Estimates from a network trained on simulations for materials that may not exist.

| Formula | Symmetry | Functional | Surface formation energy [J m⁻²] |
|---|---|---|---|
| (011)-oriented B7AlSb4As4 surface | P1, #1 | ML-r2SCAN+rVV10 | 1.27 |